Surrogate-model predictions

{"formula": "Zn (0001) in contact with Y2O3 (110)", "xc": "ML-estimated r2SCAN+rVV10", "remark": "this method failed a lab check: a work of adhesion's change between two substrates", "interfacial work of separation [J m-2]": 1.12}